Machine-learning estimates for materials that may not exist (not calculations):

ML-r2SCAN meta-GGA gives HfTa3Mo3As13 (Cm) an energy of formation of -0.44 eV/atom.